ML estimates (not first-principles results).

Task: estimate the ML-r²SCAN result for a neutral Pd vacancy in HfTiPd2 [P63/mmc] (Pd-rich).
Answer: formation energy 2.54 eV

Task: estimate the ML-r²SCAN result for glassy SiSrON (24.7 at.% Si, 17.2 at.% Sr, 41.3 at.% O and 16.9 at.% N) (remark: a learned potential made the glass).
Answer: form. energy -2.54 eV atom⁻¹

Task: estimate the ML-r²SCAN result for a (121)-oriented surface of Ca3Ag4Sn4 [No. 71].
Answer: work function φ 3.87 eV

Q: What does ML-r2SCAN+rVV10 with HSE06 band edges give for the corundum-type In2O3(01−12)/CuPd(110) interface?
A: The n-type Schottky barrier height is 0.20 eV.

Q: What does ML-r²SCAN give for KMoO2Cl [No. 11]?
A: The hole eff. mass is 1.94 m_0.

Task: estimate the ML-r²SCAN result for Ce3AgGeS7 [No. 173] (300 K).
Answer: lattice thermal conductivity κ_pure of isotopically pure material 1.84 W/(m·K)

Q: What does ML-r²SCAN give for BiSc3O6 [P21/c] (at 300 K)?
A: The lattice thermal conductivity κ_pure of isotopically pure material is 2.26 W/(m·K).

Q: What does ML-r2SCAN with HSE06 band edges give for W incorporated on the Sb sublattice (WSb) in Sr3Ga3SbSi2O14 [No. 150] (remark: further charges may be stable)?
A: The (+1/0) donor level above the valence band is 4.17 eV.

Q: What does ML-r²SCAN give for a neutral O vacancy in Fe(CO3)(O2) [Imm2] (O-rich)?
A: The formation energy is 0.78 eV.

Task: estimate the ML model of a dielectric-dependent hybrid + SOC result for BaZr0.5Sn0.5O3/LaInO3 on SrZr0.75Sn0.25O3(001) (remark: this method failed a lab check).
Answer: barrier height for electrons going from BaZr0.5Sn0.5O3 to LaInO3 -1.15 eV

Q: What does ML-r2SCAN+rVV10 give for glassy WBON (25.9 at.% W, 1.1 at.% B, 60.6 at.% O and 12.4 at.% N) (remark: a learned potential made the glass)?
A: The mass density is 6.20 g/cm^3.

Q: What does ML-r2SCAN and r2SCAN+rVV10 give for C22H28Cl6O9 [No. 160]?
A: The low-frequency dielectric constant is 3.62.

Task: estimate the ML-HSE06 result for W on Nb's site in Li4TaNb3O12 [R3] (remark: further charges may be stable).
Answer: (+1/0) donor level above the valence band 4.23 eV

Task: estimate the ML-r²SCAN result for HfCo3N5 [No. 156].
Answer: incompressibility 196 GPa

Task: estimate the ML-r2SCAN+rVV10 result for Hg2As3P [No. 5].
Answer: ΔE_f 0.04 eV atom⁻¹

Task: estimate the ML-HSE06 result for Sb on Ge's site in Mg2Ge [Fm-3m] (remark: further charges may be stable).
Answer: (0/−1) acceptor level above the valence band 0.89 eV